Surrogate-model predictions for real and hypothetical materials (not first-principles results).

AlZnGeN3 in C222 | ML-r²SCAN, quasi-harmonic to first order | direction-averaged linear expansion coefficient αL(300 K) computed with the r2SCAN functional: 3.9 ppm/°C